Estimated by a model fitted to DFT

crystal; theory; remark; work of separation [J/m²]
P6/mmm YSi2(10-11) on Pm-3m RuAl(111); ML-r²SCAN+rVV10; -; 4.59
CoGa (110) (Pm-3m) grown on Ni3S2 (10-11) (R32); ML-r²SCAN+rVV10; -; 1.97
Au (111) (Fm-3m) grown on Ti3InN (111) (Pm-3m); ML-r²SCAN+rVV10; -; 3.6
InSe (0001) (P6_3/mmc) grown on BeSiN2 (010) (Pna2_1); ML-r²SCAN+rVV10; -; 0.35
Fm-3m LuS(100) on P-43m Cu3VSe4(110); ML-r²SCAN+rVV10; this method failed a lab check: work of separation; 0.88
Co (100) (Fm-3m) grown on Mo3Te4 (01-12) (R-3); ML-r²SCAN+rVV10; -; 1.31
Sc5Si3 (0001) (P6_3/mcm) grown on BaMg2As2 (0001) (P-3m1); ML-r²SCAN+rVV10; this method failed a lab check: work of separation; 2.3
Pt3Sn(111) on SrMoO4(112) (scheelite structure); ML-r²SCAN+rVV10; this method failed a lab check: a work of adhesion's change between two substrates; 0.67
MnAs (10-10) (P6_3/mmc) grown on ZnIn2Se4 (001) (I-4); ML-r²SCAN+rVV10; this method failed a lab check: work of separation; 0.9
Im-3m Ta(100) on Fd-3m MgIn2S4(100); ML-r²SCAN+rVV10; this method failed a lab check: work of separation; 2.86
Pm-3m Pd3Sn(110) on Fm-3m K2Se(110); ML-r²SCAN+rVV10; this method failed a lab check: work of separation; 1.3
Pd7Se2 (10-1) (P2_1/c) grown on SrO (100) (Fm-3m); ML-r²SCAN+rVV10; this method failed a lab check: work of separation; 1.14
Hf2Te (100) (C2/m) grown on MgPd (110) (Pm-3m); ML-r²SCAN+rVV10; -; 1.87
AlN (11-20) (P6_3mc) grown on LiCoO2 (0001) (R-3m); ML-r²SCAN+rVV10; -; 1.24
Cr2AlC (0001) (P6_3/mmc) grown on BaTiO3 (100) (P4mm); ML-r²SCAN+rVV10; this method failed a lab check: work of separation; 2.61
Fd-3m LaNi2(100) on Pnma Ca2Sn(001); ML-r²SCAN+rVV10; this method failed a lab check: work of separation; 1.78